{"formula": "rhombohedral KNdS2(10-14)/orthorhombic SrGd2O4(001) stack", "xc": "ML-r²SCAN+rVV10 with HSE06 band edges", "remark": "4f levels left out", "valence band step from SrGd2O4 to KNdS2 [eV]": 0.98}
{"formula": "cuprite Cu2O(111)/cubic PbS(111) stack", "xc": "ML-r²SCAN+rVV10 with HSE06 band edges", "valence band step from PbS to Cu2O [eV]": -0.52}
{"formula": "orthorhombic LaScO3(001)/orthorhombic Bi2TeO6(111) stack", "xc": "ML-r²SCAN+rVV10 with HSE06 band edges", "valence band step from Bi2TeO6 to LaScO3 [eV]": 0.05}
{"formula": "cubic SrS(100)/rhombohedral RbHoSe2(10-11) stack", "xc": "ML-r²SCAN+rVV10 with HSE06 band edges", "remark": "4f levels left out", "valence band step from RbHoSe2 to SrS [eV]": 0.09}
{"formula": "orthorhombic Zn2SnO4(001) [spinel (100)]/tetragonal AlInAs2(001) [zincblende (100)] stack", "xc": "ML-r²SCAN+rVV10 with HSE06 band edges", "valence band step from AlInAs2 to Zn2SnO4 [eV]": -2.16}
{"formula": "tetragonal BaTiO3(100)/rhombohedral AlF3(10-11) stack", "xc": "ML-r²SCAN+rVV10 with HSE06 band edges", "valence band step from AlF3 to BaTiO3 [eV]": 4.59}
{"formula": "tetragonal SrMoO4(001)/cubic BN(110) stack", "xc": "ML-r²SCAN+rVV10 with HSE06 band edges", "valence band step from BN to SrMoO4 [eV]": -2.00}
{"formula": "P4/nmm SnO(001) on F-43m CdTe(100), fit 2", "xc": "ML-r²SCAN+rVV10 with HSE06 band edges", "valence band step from CdTe to SnO [eV]": 0.45}